Estimates from a network trained on simulations for possibly hypothetical materials (not simulated directly)

formula  space group  method  result
Ba7 Cu9 F45 Sn7  P42nm  ML-r²SCAN+U  Curie-Weiss temperature θCW 0 K
Ca1 Cl3 Cs1 F18  P3  ML-r²SCAN  E_ZPE 49.8 meV atom⁻¹